- monoclinic In1 O6 Ru1 Zn2 (C2/c): ML-r2SCAN meta-GGA vibrational Helmholtz free energy at 1000 K -224 meV/atom
- trigonal Dy3 Tl5 (P-3m1): ML-r2SCAN meta-GGA vibrational Helmholtz free energy at 1000 K -607 meV/atom
- monoclinic Mg2 S1 Sn1 Te3 Zn1 (Cm): ML-r²SCAN+rVV10 vibrational Helmholtz free energy at 1000 K -452 meV/atom
- rhombohedral Ga24 In2 Pd12 Tb9 Y1 (R3m): ML-r2SCAN meta-GGA vibrational Helmholtz free energy at 1000 K -451 meV/atom
- tetragonal Al1 Ni15 O16 (P4/mmm): ML-r²SCAN+U vibrational Helmholtz free energy at 1000 K -208 meV/atom
- triclinic Ca1 Cd2 Cl13 Cs7 (P-1): ML-r²SCAN+rVV10 vibrational Helmholtz free energy at 1000 K -527 meV/atom
- Pb2NaI5 (P-31m): ML-r²SCAN+rVV10 vibrational Helmholtz free energy at 1000 K -625 meV/atom
- monoclinic N3 O9 Sc1 (Cc): ML-r2SCAN meta-GGA vibrational Helmholtz free energy at 1000 K -162 meV/atom
- Mg2GeO4 (Imma): ML-r²SCAN+U vibrational Helmholtz free energy at 1000 K -151 meV/atom
- Ga3IrO6 (R-3): ML-r2SCAN meta-GGA vibrational Helmholtz free energy at 1000 K -192 meV/atom
- sulfoapatite Ba10(PO4)6S: ML-r2SCAN meta-GGA vibrational Helmholtz free energy at 1000 K -252 meV/atom
- triclinic B4 Cu1 Li6 O10 (P-1): ML-r2SCAN meta-GGA vibrational Helmholtz free energy at 1000 K -116 meV/atom
- monoclinic Ba1 F12 V2 (C2): ML-r²SCAN+rVV10 vibrational Helmholtz free energy at 1000 K -287 meV/atom
- rhombohedral Bi1 Gd1 O3 (R-3): ML-r2SCAN meta-GGA vibrational Helmholtz free energy at 1000 K -317 meV/atom
- monoclinic Cu6 O13 P3 Tl2 (P2/m): ML-r²SCAN+U vibrational Helmholtz free energy at 1000 K -250 meV/atom
- SrVOS2 (C2/m): ML-r2SCAN meta-GGA vibrational Helmholtz free energy at 1000 K -320 meV/atom
- monoclinic Ca1 Na6 O14 V4 (C2): ML-r2SCAN meta-GGA vibrational Helmholtz free energy at 1000 K -243 meV/atom
- tetragonal Al4 Cr4 Mg4 Y1 (I4/mmm): ML-r2SCAN meta-GGA vibrational Helmholtz free energy at 1000 K -328 meV/atom
- orthorhombic As1 Ni1 Sr1 (Pnma): ML-r2SCAN meta-GGA vibrational Helmholtz free energy at 1000 K -437 meV/atom
- orthorhombic ordered GeSe0.5S0.5 (Pmc2_1): ML-r2SCAN meta-GGA vibrational Helmholtz free energy at 1000 K -426 meV/atom
- K6SCl4 (P4/mnc): ML-r²SCAN+rVV10 vibrational Helmholtz free energy at 1000 K -470 meV/atom
- monoclinic C6 Mo1 Ti5 (C2/m): ML-r2SCAN meta-GGA vibrational Helmholtz free energy at 1000 K -144 meV/atom
- orthorhombic Ag2 Cd1 S4 Si1 (Pna2_1): ML-r2SCAN meta-GGA vibrational Helmholtz free energy at 1000 K -402 meV/atom
- hexagonal In1 O19 Ta7 (P-6c2): ML-r2SCAN meta-GGA vibrational Helmholtz free energy at 1000 K -219 meV/atom